Machine-learning estimates for possibly hypothetical materials (not simulated directly)

formula & functional & remark & material density [g cm⁻³] \\
\hline
amorphous HfTiLaO$_{x}$ (Hf:Ti:La = 60:22:18) & ML-r²SCAN+rVV10 & a learned potential made the glass & 7.71 \\
amorphous Hf61Zr35Ti4 oxide & ML-r²SCAN+rVV10 & a learned potential made the glass & 7.90 \\
amorphous Ni38Mg35Sr27 oxynitride with 45% N & ML-r²SCAN+rVV10 & a learned potential made the glass & 4.22 \\
amorphous CaHfAlO$_{x}$ (Ca:Hf:Al = 52:32:16) & ML-r²SCAN+rVV10 & a learned potential made the glass & 5.18 \\
amorphous Al–P (95 at.% Al and 5 at.% P) & ML-DFT-r2SCAN & a learned potential made the glass & 3.53 \\
amorphous SnInCaO$_{x}$ (Sn:In:Ca = 72:19:9) & ML-r²SCAN+rVV10 & a learned potential made the glass & 6.36 \\
amorphous SiNaAlO$_{x}$ (Si:Na:Al = 67:29:4) & ML-r²SCAN+rVV10 & a learned potential made the glass & 2.32 \\
amorphous ZnInGaBiO$_{x}$ (Zn:In:Ga:Bi = 45:24:17:14) & ML-r²SCAN+rVV10 & a learned potential made the glass & 6.43 \\